Machine-learning estimates for known or invented materials (not calculations):

MgS/AlP0.6875As0.3125 interface, pseudomorphic on GaAs(001); ML-HSE06 + spin-orbit coupling (remark: this method failed a lab check); VBM of the first layer relative to the second layer: -2.0 eV
Si0.84375Ge0.09375Sn0.0625/Si on Si(001); ML-HSE06 + spin-orbit coupling (remark: this method failed a lab check); VBM of the first layer relative to the second layer: 0.4 eV
GaSb0.9375As0.0625/In0.375Ga0.625As0.125Sb0.875 interface, pseudomorphic on In0.125Al0.875Sb(001); ML-HSE06 + spin-orbit coupling (remark: this method failed a lab check); VBM of the first layer relative to the second layer: 0.1 eV
InAs/In0.4375Al0.5625As0.75P0.25 interface, pseudomorphic on In0.875Al0.125P(001); ML-HSE06 + spin-orbit coupling (remark: this method failed a lab check); VBM of the first layer relative to the second layer: 0.6 eV
In0.375Ga0.625As0.0625Sb0.9375/Al0.5625Ga0.4375Sb on GaSb(001); ML-HSE06 + spin-orbit coupling (remark: this method failed a lab check); VBM of the first layer relative to the second layer: 0.3 eV
Al0.0625In0.9375P/GaSb0.375As0.625 interface, pseudomorphic on InP(001); ML-HSE06 + spin-orbit coupling (remark: this method failed a lab check); VBM of the first layer relative to the second layer: -0.8 eV
GaP/AlP0.0625As0.9375 interface, pseudomorphic on GaAs0.875Sb0.125(001); ML-HSE06 + spin-orbit coupling (remark: this method failed a lab check); VBM of the first layer relative to the second layer: 0.4 eV
In0.625Al0.375As0.9375Sb0.0625/Cd0.9375Mg0.0625S0.75Te0.25 interface, pseudomorphic on InP(001); ML-HSE06 + spin-orbit coupling (remark: this method failed a lab check); VBM of the first layer relative to the second layer: 0.6 eV
InAs/Al0.5In0.5P interface, pseudomorphic on In0.8125Ga0.1875P(001); ML-HSE06 + spin-orbit coupling (remark: this method failed a lab check); VBM of the first layer relative to the second layer: 0.8 eV
In0.125Ga0.875As/Al0.6875Ga0.3125As0.625P0.375 on GaAs(001); ML-HSE06 + spin-orbit coupling (remark: this method failed a lab check); VBM of the first layer relative to the second layer: 0.6 eV
In0.4375Al0.5Ga0.0625As/In0.375Al0.1875Ga0.4375As0.6875P0.3125 interface, pseudomorphic on InP(110); ML-HSE06 + spin-orbit coupling (remark: this method failed a lab check); VBM of the first layer relative to the second layer: -0.1 eV
In0.1875Ga0.8125As0.25Sb0.75/Ga0.0625Al0.9375As interface, pseudomorphic on In0.875Al0.125As(001); ML-HSE06 + spin-orbit coupling (remark: this method failed a lab check); VBM of the first layer relative to the second layer: 0.8 eV
Ga0.0625Al0.9375As/Ga0.5Al0.5As interface, pseudomorphic on GaAs(110); ML-HSE06 + spin-orbit coupling (remark: this method failed a lab check); VBM of the first layer relative to the second layer: -0.2 eV
Zn0.25Mg0.75S0.5625Se0.4375/AlAs on GaAs(001); ML-HSE06 + spin-orbit coupling (remark: this method failed a lab check); VBM of the first layer relative to the second layer: -1.5 eV
In0.25Ga0.75As0.75Sb0.25/In0.25Al0.75As0.5625Sb0.4375 interface, pseudomorphic on GaAs0.357Sb0.643(001); ML-HSE06 + spin-orbit coupling (remark: this method failed a lab check); VBM of the first layer relative to the second layer: 0.2 eV
In0.3125Al0.6875As0.375Sb0.625/Ga0.3125In0.6875P interface, pseudomorphic on In0.375Al0.625As(001); ML-HSE06 + spin-orbit coupling (remark: this method failed a lab check); VBM of the first layer relative to the second layer: 0.8 eV